Surrogate-model predictions for known or invented materials (not first-principles results)

We ran ML-r2SCAN with HSE06 band edges on RhBi on SiGe(110) (remark: this method failed a lab check) and found that its electron barrier is 0.78 eV.
We ran ML-r2SCAN with HSE06 band edges on the 4H-SiC (000-1)–TiCo2Ga interface (remark: this method failed a lab check) and found that its electron barrier is 1.38 eV.